Estimated by a model fitted to DFT

crystal, space group, system, method, remark, result
alpha-quartz SiO2, P3221, Be_Si-C_O pair, ML-HSE06, shallow levels aren't counted, energy of the +1/0 transition above the valence band top 3.1 eV
zinc-blende ZnS, F-43m, one W atom in place of a host Zn atom and one Ga atom in place of a host Zn atom side by side, estimated HSE06, shallow levels aren't counted, transition level above valence band (+2/+1) 1.65 eV
β-Si3N4, P63/m, C_N-K_i complex, estimated HSE06, shallow levels aren't counted, "+2/+1 level, VBM-referenced 0.45 eV"
zinc-blende ZnTe, -, Si_Zn substitution beside substitutional Mg on the Zn sublattice, ML-estimated HSE06, shallow levels aren't counted, +2/0 level relative to the VBM 1.22 eV
ZB InP, -, nearest-neighbour configuration of a single Lu atom replacing In and Ga occupying one P site, estimated HSE06, shallow levels aren't counted, +2/+1 thermodynamic level (from VBM) 0.07 eV
α-Al2O3, R-3c, extra Li atom between lattice sites directly beside Sc occupying one Al site, estimated HSE06, shallow levels aren't counted, +1/-1 level relative to the VBM 6.98 eV
wurtzite GaN, P63mc, "Sc on Ga's site next to interstitial vanadium (V, which isn't a vacancy)", ML-estimated HSE06, shallow levels aren't counted, (+/0) defect level above the top of the valence band 2.85 eV
CaF2, Fm-3m, Si_F substitution beside Be substituting for Ca, estimated HSE06, shallow levels aren't counted, +6/+5 thermodynamic level (from VBM) 0 eV
silicon, -, nearest-neighbour configuration of an interstitial Mn atom and a single K interstitial, estimated HSE06, shallow levels aren't counted, thermodynamic charge transition level (+2/+1) from the valence band 0.68 eV
MgO, Fm-3m, nearest-neighbour pair of one P atom in place of a host O atom and Nb occupying one Mg site, surrogate HSE06, shallow levels aren't counted, location of ε(+4/+3) above the valence band edge 0.7 eV
rutile SnO2, P42/mnm, Al on Sn's site next to K on Sn's site, ML-predicted HSE06, shallow levels aren't counted, transition level above valence band (+2/+1) 0.15 eV
monoclinic HfO2, P21/c, one Lu atom in place of a host Hf atom paired with Re occupying one Hf site at nearest-neighbour distance, ML-predicted HSE06, shallow levels aren't counted, -1/-2 level relative to the VBM 5.06 eV
cubic BAs, -, Ga on B's site next to Si on As's site, ML-predicted HSE06, shallow levels aren't counted, transition level above valence band (0/-1) 0.16 eV
wurtzite ZnO, -, Cl on the O site next to a Cr interstitial, surrogate HSE06, shallow levels aren't counted, transition level above valence band (+2/+1) 1.76 eV
HfZrO4, Pc, "nearest-neighbour configuration of Al substituting for Hf and the O vacancy, an ordered alloy", ML-predicted HSE06, shallow levels aren't counted, energy of the -1/-3 transition above the valence band top 5.39 eV
rhombohedral perovskite LaAlO3, -, F at an interstitial site adjacent to Nb substituting for Al, ML-HSE06, shallow levels aren't counted, transition level above valence band (0/-1) 4.55 eV